{"formula": "Ni2GeBPd2", "sg": "#164", "xc": "ML-DFT (r2SCAN)", "imaginary part of the interband dielectric function at 5 eV": 8.25}
{"formula": "Sc-Ag-Pd-Ga compound ScAgPdGa", "sg": "#119", "xc": "ML-DFT (r2SCAN)", "hyperbolic window width [eV]": 0.000}
{"formula": "Sc-In-Ga compound Sc12In3Ga", "sg": "#123", "xc": "ML-DFT (r2SCAN)", "spectral reflectance R(λ) at 550 nm [%]": 50.5}
{"formula": "Cs2CeSc2Se6 (cesium cerium scandium selenide)", "sg": "#12", "xc": "ML-r2SCAN+rVV10", "estimated smallest direct gap [eV]": 1.16}